Estimated by a model fitted to DFT

Cu₂GeTe₃ (101)/CaSO₄ (001) junction / estimated r²SCAN+rVV10 (remark: this method failed a lab check: work of separation) / work of separation: 0.26 J/m²
Fm-3m HfC(100) on P-3m1 SrMg2As2(0001) / estimated r²SCAN+rVV10 (remark: this method failed a lab check: work of separation) / work of separation: 0.89 J/m²